## fcc Cu, dilute Sn dopant
ML-r2SCAN results
solution enthalpy referenced to the pure solute element: 0.53 eV